README: all listed values are machine-learned estimates of what the stated method would give and should not be cited as calculations or measurements. Some random noise has been added.

Question: For YVO4(100) (zircon structure) coated with Re(0001), with Si impurities at 5.6e14 cm⁻² at the boundary (remark: this method failed a lab check: a work of adhesion's change between two substrates), what is the work of separation (relaxed separated slabs minus the joined interface, per unit area, with the impurity on its preferred side) in estimated r2SCAN+rVV10? Answer: 0.8 J/m2.
Checked the estimated r2SCAN work of separation (relaxed separated slabs minus the joined interface, per unit area, with the impurity on its preferred side) for a film of Cu(111) on corundum-type Al2O3(11-20) with S impurities at 2.8e14 cm⁻² at the interface (remark: not checked against measurements) and got 0.6 J/m2.
If estimated HSE06 is used for substitutional Bi on the Ge site in the first coordination shell of a single S interstitial in germanium, the resulting defect binding energy (pair and separate parts all uncharged, positive means bound) is about 0.8 eV.
Estimated HSE06 binding energy (energy released when two neutral defects form a neutral pair) for the Cd_Ge substitutional defect with an interstitial Al atom as its nearest neighbour in SiGe, ordered as zinc blende (the real alloy is random): 2.3 eV.
